Surrogate-model predictions

With ML-predicted HSE06 hybrid DFT, we obtain for the Li_Al–P_Al center in corundum (Al₂O₃) a binding energy E_b for E_F at midgap (isolated defects minus complex) of 2.18 eV.
With ML-predicted HSE06 hybrid DFT, we obtain for the Mn_B–P_B center in cubic AsB (F-43m, No. 216) a binding energy E_b for (Mn_B–P_B)⁺ from Mn_B⁰ + P_B⁺ (isolated defects minus complex) of 0.16 eV.
With estimated HSE06 hybrid DFT, we obtain for the C_O–V_Si center in α-quartz O₂Si (remark: shallow levels aren't counted) a (0/-) charge transition level above the VBM of 4.58 eV.
With ML-predicted HSE06 hybrid DFT, we obtain for the Ca_Hf–Cu_Hf center in monoclinic HfO₂ (P2₁/c, No. 14) (remark: shallow levels aren't counted) a (-/2-) charge transition level below the CBM of 4.03 eV.
Calculations on Be on Si's site next to O on Ge's site in zinc-blende SiGe (F-43m) (an ordered alloy) with ML-predicted HSE06 hybrid DFT (remark: shallow levels aren't counted) yield a (-/2-) charge transition level above the VBM of 1.03 eV.
With ML-estimated HSE06 hybrid DFT, we obtain for the Zr_W–V_S center in 2H-S₂W a binding energy E_b for (Zr_W–V_S)⁰ from Zr_W⁰ + V_S⁰ (isolated defects minus complex) of 0.39 eV.
Calculations on interstitial Cr next to interstitial H in C (Fd-3m) with ML-estimated HSE06 hybrid DFT (remark: shallow levels aren't counted) yield a (2+/+) charge transition level above the VBM of 0.32 eV.
With ML-predicted HSE06 hybrid DFT, we obtain for the O_N–Beᵢ center in beta-N₄Si₃ a binding energy E_b for (O_N–Beᵢ)⁺ from O_N⁺ + Beᵢ⁰ (isolated defects minus complex) of 1.49 eV.
With ML-predicted HSE06 hybrid DFT, we obtain for diffusion of interstitial ruthenium in rhombohedral LiO₃Ta (charge state +2) a migration barrier of 2.58 eV.
With ML-estimated r2SCAN meta-GGA, we obtain for V_Rh-mediated Re_Rh diffusion in fcc Rh a migration barrier of 2.01 eV.
Calculations on Ge on Si's site next to In on C's site in 4H-SiC (P63mc) with surrogate HSE06 hybrid DFT yield a binding energy E_b for E_F at midgap (isolated defects minus complex) of -0.02 eV.
With surrogate HSE06 hybrid DFT, we obtain for the Fe_Si–N_O center in hafnon (HfO₄Si) a binding energy E_b for neutral pair from neutral constituents (isolated defects minus complex) of 1.29 eV.
With ML-estimated HSE06 hybrid DFT, we obtain for the As_Si–Feᵢ center in c-Si a binding energy E_b for (As_Si–Feᵢ)⁰ from As_Si⁺ + Feᵢ⁰ + e⁻ (isolated defects minus complex) of 0.09 eV.
Calculations on Ga on Si's site next to P on Si's site in Si2N2O (Cmc21) with estimated HSE06 hybrid DFT yield a binding energy E_b for (Ga_Si–P_Si)⁺ from Ga_Si⁰ + P_Si⁺ (isolated defects minus complex) of 0.41 eV.
With surrogate HSE06 hybrid DFT, we obtain for the As_O–Hᵢ center in wurtzite BeO (P6₃mc, No. 186) a binding energy E_b for E_F at midgap (isolated defects minus complex) of 2.7 eV.
With ML-r2SCAN meta-GGA, we obtain for Br migration by the interstitial mechanism in GaP (F-43m) (zinc-blende, charge -1) a migration barrier of 0.88 eV.